Estimated by a model fitted to DFT

monoclinic HfO2 in P21/c, Br on O's site next to Ti on Hf's site
functional: surrogate HSE06
remark: shallow levels aren't counted
trap level E_t − E_v (-1/-2): 5.56 eV

beta-gallium oxide, interstitial Ga adjacent to Ti at the Ga position
functional: ML-estimated HSE06
remark: shallow levels aren't counted
trap level E_t − E_v (+4/+3): 2.2 eV

diamond cubic silicon, interstitial vanadium adjacent to substitutional P
functional: ML-predicted HSE06
remark: shallow levels aren't counted
trap level E_t − E_v (+2/+1): 0.49 eV

beta-silicon nitride in P6₃/m, #176, interstitial H adjacent to N on the Si site
functional: ML-estimated HSE06
remark: shallow levels aren't counted
trap level E_t − E_v (-1/-2): 3.7 eV